All results below come from a machine-learned surrogate that estimates what the named method would give; none is a calculation or measurement. Some random noise has been added.

The bulk-to-interface transfer energy (dopant energy at the best interface site minus that in the semiconductor) obtained with ML-r2SCAN meta-GGA for substitutional boron in the interfacial region of PtGe2/Si(100) (remark: an idealized interface) is about -0.9 eV.
[ML-r2SCAN meta-GGA] The interfacial segregation energy for an interstitial platinum atom where a-TiO2 meets Ge(100) (remark: an idealized interface; a learned potential made the glass) is about -0.7 eV.
Q: What is the ML-r2SCAN meta-GGA segregation energy per dopant atom for a single tellurium atom replacing Si at the boundary between Si(110) and a film of V3Si (remark: an idealized interface)? A: -2.00 eV.
The ML-r2SCAN meta-GGA number for the interfacial segregation energy of bismuth at a site normally held by Ge at the Ge(110) face beneath a layer of V3Si (remark: an idealized interface) is -1.31 eV.
Checked the ML-r2SCAN meta-GGA interface segregation energy for LaSi2 (ThSi2 type) on Ge(100) with a substitutional carbon atom at the interface (remark: an idealized interface) and got -1.6 eV.
Applied to interstitial hafnium at the a-Lu2O3/Ge(100) interface (remark: an idealized interface; a learned potential made the glass), ML-r2SCAN meta-GGA gives the interface segregation energy as -6.3 eV.
ML-r2SCAN meta-GGA predicts the interface segregation energy (lowest-energy interface site minus semiconductor bulk site) for Hf2Cu (relaxed from COD 1524980) on Si(100) with phosphorus at a site normally held by Si at the interface (remark: an idealized interface) to be -1.1 eV.
Result for the B_i defect placed at the V3Si-on-Si(110) interface (remark: an idealized interface), ML-r2SCAN meta-GGA level, interface segregation energy (referenced to the dopant inside the semiconductor, negative if the best interface site attracts it): -4.2 eV.
For the Hf_i defect at the SiGe(110) face beneath a layer of Ru (remark: an idealized interface), the interfacial segregation energy expected from ML-r2SCAN meta-GGA is -4.2 eV.
The short answer is that the ML-r2SCAN meta-GGA solute segregation energy (energy with the dopant at its preferred interface site less that with it in the semiconductor) for an extra zinc atom between lattice sites where CoSi (FeSi type) meets Si(111) (remark: an idealized interface) is -2.0 eV.
Checked the ML-r2SCAN meta-GGA segregation energy (best interface site versus semiconductor bulk, negative values favour pile-up) for an interface between Bi and Si(100) containing one aluminum atom in an interstitial position (remark: an idealized interface) and got about -1.7 eV.
